Surrogate-model predictions for real and hypothetical materials (not calculations):

KAs₄O₆Br in P6/mmm, hexagonal, temperature: 300 / ML-r²SCAN / mean lattice thermal conductivity with one isotope of each element at 300 K by the Boltzmann equation in r2SCAN: 3.3 W/(m K)
Ca₃La₂Cr₂Cd₃Si₆O₂₄ in Ia3̄d, cubic, calculated at 300 K / ML-r²SCAN+U / isotopically pure lattice thermal conductivity: 3.07 W/(m K)
LaYScAlO₆ in P4₂, tetragonal, calculated at 300 K / ML-r²SCAN / isotopically pure lattice thermal conductivity: 4.3 W/(m K)
Ba12InGa3Sb4O28 in Amm2, at 300 K / ML-r²SCAN+U / isotopically pure lattice thermal conductivity: 2.33 W/(m K)
SrMgCoF6 in P-31c, at 300 K / ML-r²SCAN+U / isotopically pure lattice thermal conductivity: 3.8 W/(m K)
ZnFe₂ON₂ in P3m1, trigonal, temperature: 300 / ML-r²SCAN / mean lattice thermal conductivity with one isotope of each element at 300 K by the Boltzmann equation in r2SCAN: 25.9 W/(m K)
Li₃InV₂O₈ in P4₃32, cubic, temperature: 300 / ML-r²SCAN / mean lattice thermal conductivity with one isotope of each element at 300 K by the Boltzmann equation in r2SCAN: 3.6 W/(m K)
cadmium orthogermanate in Fd3̄m, cubic, temperature: 300 / ML-r²SCAN / mean lattice thermal conductivity with one isotope of each element at 300 K by the Boltzmann equation in r2SCAN: 8.2 W/(m K)
Ca₁₄H₄₅Os₇Rh in Pmmm, orthorhombic / ML-r²SCAN / mean lattice thermal conductivity with one isotope of each element at 300 K by the Boltzmann equation in r2SCAN: 4.2 W/(m K)
Cu2SnSiS4 in P2/m, at 300 K / ML-r²SCAN / isotopically pure lattice thermal conductivity: 1.29 W/(m K)
Ba₃MgO₄ in I4/mmm, tetragonal / ML-r²SCAN / mean lattice thermal conductivity with one isotope of each element at 300 K by the Boltzmann equation in r2SCAN: 2.06 W/(m K)
Mg₄BeZn₁₃Te₃S₁₅ in C2, monoclinic, calculated at 300 K / ML-r²SCAN+rVV10 / isotopically pure lattice thermal conductivity: 10.1 W/(m K)
NiSeO3·2H2O in P21/c, at 300 K / ML-r²SCAN+U / isotopically pure lattice thermal conductivity: 3.13 W/(m K)
Sr₅PbSe₆ in C2/m, monoclinic, temperature: 300 / ML-r²SCAN+rVV10 / mean lattice thermal conductivity with one isotope of each element at 300 K by the Boltzmann equation in r2SCAN: 3.5 W/(m K)
HgBe₃Te₄ in I4̄2m, tetragonal, calculated at 300 K / ML-r²SCAN+rVV10 / isotopically pure lattice thermal conductivity: 5.6 W/(m K)
Ba₄Ca₂Sn₃Pt₃O₁₈ in P1, triclinic, calculated at 300 K / ML-r²SCAN / isotopically pure lattice thermal conductivity: 2.94 W/(m K)
RbAlS₂ in Pna2₁, orthorhombic / ML-r²SCAN+rVV10 / mean lattice thermal conductivity with one isotope of each element at 300 K by the Boltzmann equation in r2SCAN: 0.98 W/(m K)
LaCrSnO6 in P-31c / ML-r²SCAN / mean lattice thermal conductivity with one isotope of each element at 300 K by the Boltzmann equation in r2SCAN: 3.12 W/(m K)
CaBeS2 in Ibca, temperature: 300 / ML-r²SCAN / mean lattice thermal conductivity with one isotope of each element at 300 K by the Boltzmann equation in r2SCAN: 3.9 W/(m K)
KYSe₄ in P4/nbm, tetragonal / ML-r²SCAN / mean lattice thermal conductivity with one isotope of each element at 300 K by the Boltzmann equation in r2SCAN: 1.95 W/(m K)
BaMgO₂ in Pnma, orthorhombic, calculated at 300 K / ML-r²SCAN / isotopically pure lattice thermal conductivity: 4.9 W/(m K)
Sr₄Ga₆O₁₂S in R3̄, rhombohedral, calculated at 300 K / ML-r²SCAN / isotopically pure lattice thermal conductivity: 1.09 W/(m K)
GaCoTeO₆ in P3̄1c, trigonal / ML-r²SCAN / mean lattice thermal conductivity with one isotope of each element at 300 K by the Boltzmann equation in r2SCAN: 20.3 W/(m K)
CdHf2O5 in Cmcm, temperature: 300 / ML-r²SCAN / mean lattice thermal conductivity with one isotope of each element at 300 K by the Boltzmann equation in r2SCAN: 6.6 W/(m K)
Ag₂SiTe₃ in P1̄, triclinic / ML-r²SCAN / mean lattice thermal conductivity with one isotope of each element at 300 K by the Boltzmann equation in r2SCAN: 0.44 W/(m K)
Be4O3(WO4) in P1 / ML-r²SCAN / mean lattice thermal conductivity with one isotope of each element at 300 K by the Boltzmann equation in r2SCAN: 19.2 W/(m K)
AgAl₂AsSb₂ in I4̄m2, tetragonal, calculated at 300 K / ML-r²SCAN / isotopically pure lattice thermal conductivity: 3.4 W/(m K)
Mg₂BeCd₃Sn₆As₁₂ in P2₁/c, monoclinic / ML-r²SCAN+rVV10 / mean lattice thermal conductivity with one isotope of each element at 300 K by the Boltzmann equation in r2SCAN: 5.6 W/(m K)
Zn₅In₄Fe₆O₂₀ in C2/m, monoclinic / ML-r²SCAN / mean lattice thermal conductivity with one isotope of each element at 300 K by the Boltzmann equation in r2SCAN: 11.8 W/(m K)
Be₉Hg₄TeAs₈Se₂ in P4̄m2, tetragonal, calculated at 300 K / ML-r²SCAN / isotopically pure lattice thermal conductivity: 4.7 W/(m K)
BiInN₂ in Pnma, orthorhombic, calculated at 300 K / ML-r²SCAN / isotopically pure lattice thermal conductivity: 9.4 W/(m K)
Ca₃Bi₂S₆ in R3̄m, rhombohedral / ML-r²SCAN+rVV10 / mean lattice thermal conductivity with one isotope of each element at 300 K by the Boltzmann equation in r2SCAN: 3.12 W/(m K)